Surrogate-model predictions (not calculations)

We ran an ML model of a dielectric-dependent hybrid with spin–orbit coupling on SrTi0.75Ge0.25O3/K0.5Na0.5NbO3 on KTaO3(001) (remark: this method failed a lab check) and found that its electron barrier from the first layer into the second layer is -0.63 eV.

When β-Al0.5In0.5GaO3/β-Al1.25In0.5Ga0.25O3 on β-Al0.5Ga1.5O3(010) is calculated with an ML model of a dielectric-dependent hybrid with spin–orbit coupling (remark: this method failed a lab check), the electron barrier from the first layer into the second layer is 0.53 eV.

We ran an ML model of a dielectric-dependent hybrid with spin–orbit coupling on the Sr0.5Pb0.5Hf0.75Sn0.25O3/strontium stannate interface, strained to LaGa0.5Sc0.5O3 (001) (remark: this method failed a lab check) and found that its electron barrier from the first layer into the second layer is -1.08 eV.

When the Ba0.5Sr0.5TiO3/Na0.5Ag0.5TaO3 interface, strained to K0.5Na0.5NbO3 (001) is calculated with an ML model of a dielectric-dependent hybrid with spin–orbit coupling (remark: this method failed a lab check), the electron barrier from the first layer into the second layer is 0.37 eV.

We ran an ML model of a dielectric-dependent hybrid with spin–orbit coupling on the β-Al0.5In0.5GaO3/β-Al0.25In0.5Ga1.25O3 interface, strained to β-Al0.75Ga1.25O3 (001) (remark: this method failed a lab check) and found that its electron barrier from the first layer into the second layer is -0.15 eV.

When BaSnO3/BiLuO3 on BiYO3(001) is calculated with an ML model of a dielectric-dependent hybrid with spin–orbit coupling (remark: this method failed a lab check), the electron barrier from the first layer into the second layer is 1.92 eV.

When the β-Al1.25In0.5Ga0.25O3/β-(Al0.625Ga0.375)2O3 interface, strained to β-Al0.5Ga1.5O3 (−201) is calculated with an ML model of a dielectric-dependent hybrid with spin–orbit coupling (remark: this method failed a lab check), the electron barrier from the first layer into the second layer is 0.49 eV.

When the KTa0.25Nb0.75O3/LaAl0.5Sc0.5O3 interface, strained to LaAlO3 (001) is calculated with an ML model of a dielectric-dependent hybrid with spin–orbit coupling (remark: this method failed a lab check), the electron barrier from the first layer into the second layer is 3.29 eV.

We ran an ML model of a dielectric-dependent hybrid with spin–orbit coupling on the β-(Al0.25Ga0.75)2O3/β-Al0.25In0.25Ga1.5O3 interface, strained to β-Al0.25Ga1.75O3 (010) (remark: this method failed a lab check) and found that its electron barrier from the first layer into the second layer is -0.51 eV.

When β-Al0.5In0.25Ga1.25O3/β-AlGaO3 on β-Al0.75In0.25GaO3(001) is calculated with an ML model of a dielectric-dependent hybrid with spin–orbit coupling (remark: this method failed a lab check), the electron barrier from the first layer into the second layer is 0.71 eV.

We ran an ML model of a dielectric-dependent hybrid with spin–orbit coupling on SrZr0.75Hf0.25O3/Ba0.5Ca0.5ZrO3 on NdScO3(001) (remark: this method failed a lab check) and found that its electron barrier from the first layer into the second layer is -0.44 eV.

We ran an ML model of a dielectric-dependent hybrid with spin–orbit coupling on the β-(Al0.375Ga0.625)2O3/β-Al0.75In0.5Ga0.75O3 interface, strained to β-In0.25Ga1.75O3 (010) (remark: this method failed a lab check) and found that its electron barrier from the first layer into the second layer is -0.68 eV.

We ran an ML model of a dielectric-dependent hybrid with spin–orbit coupling on the β-Al0.5In0.25Ga1.25O3/β-(Al0.25Ga0.75)2O3 interface, strained to β-Lu2O3 (−201) (remark: this method failed a lab check) and found that its electron barrier from the first layer into the second layer is 0.09 eV.

We ran an ML model of a dielectric-dependent hybrid with spin–orbit coupling on β-Al0.5In0.25Ga1.25O3/β-Al1.25Ga0.75O3 on β-Al1.25Ga0.75O3(−201) (remark: this method failed a lab check) and found that its electron barrier from the first layer into the second layer is 0.90 eV.

When the β-(Al0.375Ga0.625)2O3/β-Al0.75In0.25GaO3 interface, strained to β-Al0.5Ga1.5O3 (001) is calculated with an ML model of a dielectric-dependent hybrid with spin–orbit coupling (remark: this method failed a lab check), the electron barrier from the first layer into the second layer is -0.24 eV.

We ran an ML model of a dielectric-dependent hybrid with spin–orbit coupling on the β-Al0.75In0.5Ga0.75O3/β-(Al0.75Ga0.25)2O3 interface, strained to β-Al0.75In0.25GaO3 (001) (remark: this method failed a lab check) and found that its electron barrier from the first layer into the second layer is 1.21 eV.

We ran an ML model of a dielectric-dependent hybrid with spin–orbit coupling on the β-(Al0.625Ga0.375)2O3/β-Ga2O3 interface, strained to β-Al1.5Ga0.5O3 (−201) (remark: this method failed a lab check) and found that its electron barrier from the first layer into the second layer is -1.16 eV.

We ran an ML model of a dielectric-dependent hybrid with spin–orbit coupling on the sodium antimonate/strontium stannate interface, strained to BaTiO3 (001) (remark: this method failed a lab check) and found that its electron barrier from the first layer into the second layer is 1.53 eV.

We ran an ML model of a dielectric-dependent hybrid with spin–orbit coupling on the β-Al0.5In0.5GaO3/β-(In0.125Ga0.875)2O3 interface, strained to β-AlIn0.25Ga0.75O3 (−201) (remark: this method failed a lab check) and found that its electron barrier from the first layer into the second layer is -0.13 eV.

When the K0.5Ag0.5NbO3/barium stannate interface, strained to LaInO3 (001) is calculated with an ML model of a dielectric-dependent hybrid with spin–orbit coupling (remark: this method failed a lab check), the electron barrier from the first layer into the second layer is -0.23 eV.

We ran an ML model of a dielectric-dependent hybrid with spin–orbit coupling on the Ba0.5Pb0.5HfO3/Sr0.5Pb0.5Hf0.75Sn0.25O3 interface, strained to SrTiO3 (001) (remark: this method failed a lab check) and found that its electron barrier from the first layer into the second layer is 0.31 eV.

When the β-(Al0.75In0.25)2O3/β-Ga2O3 interface, strained to β-In0.25Ga1.75O3 (010) is calculated with an ML model of a dielectric-dependent hybrid with spin–orbit coupling (remark: this method failed a lab check), the electron barrier from the first layer into the second layer is -0.85 eV.

When the β-Al1.25In0.5Ga0.25O3/β-(In0.25Ga0.75)2O3 interface, strained to β-Ga2O3 (−201) is calculated with an ML model of a dielectric-dependent hybrid with spin–orbit coupling (remark: this method failed a lab check), the electron barrier from the first layer into the second layer is -0.78 eV.

We ran an ML model of a dielectric-dependent hybrid with spin–orbit coupling on β-Ga2O3/β-Al0.25In0.5Ga1.25O3 on β-Al1.5In0.25Ga0.25O3(010) (remark: this method failed a lab check) and found that its electron barrier from the first layer into the second layer is -0.36 eV.

We ran an ML model of a dielectric-dependent hybrid with spin–orbit coupling on the PbHf0.75Ti0.25O3/SrHf0.75Sn0.25O3 interface, strained to NdScO3 (001) (remark: this method failed a lab check) and found that its electron barrier from the first layer into the second layer is 2.07 eV.

When the BaHf0.75Ti0.25O3/Ba0.5Pb0.5SnO3 interface, strained to LSAT (001) is calculated with an ML model of a dielectric-dependent hybrid with spin–orbit coupling (remark: this method failed a lab check), the electron barrier from the first layer into the second layer is -0.99 eV.

We ran an ML model of a dielectric-dependent hybrid with spin–orbit coupling on the β-(In0.25Ga0.75)2O3/β-Al1.25In0.5Ga0.25O3 interface, strained to β-In0.5Ga1.5O3 (−201) (remark: this method failed a lab check) and found that its electron barrier from the first layer into the second layer is 0.72 eV.

When the K0.5Na0.5Ta0.25Nb0.75O3/strontium stannate interface, strained to SrTiO3 (001) is calculated with an ML model of a dielectric-dependent hybrid with spin–orbit coupling (remark: this method failed a lab check), the electron barrier from the first layer into the second layer is 0.89 eV.

When the β-Al0.75In0.5Ga0.75O3/β-Ga2O3 interface, strained to β-Al0.75In0.25GaO3 (001) is calculated with an ML model of a dielectric-dependent hybrid with spin–orbit coupling (remark: this method failed a lab check), the electron barrier from the first layer into the second layer is -0.05 eV.

When the strontium hafnate/sodium antimonate interface, strained to LaScO3 (001) is calculated with an ML model of a dielectric-dependent hybrid with spin–orbit coupling (remark: this method failed a lab check), the electron barrier from the first layer into the second layer is -3.75 eV.

We ran an ML model of a dielectric-dependent hybrid with spin–orbit coupling on the BiAl0.75Lu0.25O3/barium stannate interface, strained to Ba0.5Pb0.5ZrO3 (001) (remark: this method failed a lab check) and found that its electron barrier from the first layer into the second layer is -0.91 eV.

We ran an ML model of a dielectric-dependent hybrid with spin–orbit coupling on KTaO3/BaSnO3 on KTaO3(001) (remark: this method failed a lab check) and found that its electron barrier from the first layer into the second layer is -0.40 eV.